Surrogate-model predictions

wurtzite GaN, nearest-neighbor pair of a Ta atom occupying a Ga site and Fe at a Ga site by estimated HSE06 -> binding energy with pair and constituents neutral 1.15 eV
silicon, Cl on Si's site next to interstitial F by ML-estimated HSE06 -> fixed-charge binding energy (q = 0) 1.98 eV
θ-Al2O3, Mo on Al's site next to interstitial Be by surrogate HSE06 -> fixed-charge binding energy (q = +3) -1.01 eV
alpha-quartz SiO2, C on Si's site next to Li on Si's site by surrogate HSE06 -> binding energy at E_F = mid-gap 1.11 eV
β-Ga2O3, La_Ga-H_i pair by surrogate HSE06 -> binding energy (positive if they attract) (Fermi level at mid-gap) 0.18 eV